Neural-network predictions for possibly hypothetical materials

ML-r²SCAN run on V [Pm-3n, #223], dilute Co solute finished: heat of solution with respect to the pure elemental solute = -0.45 eV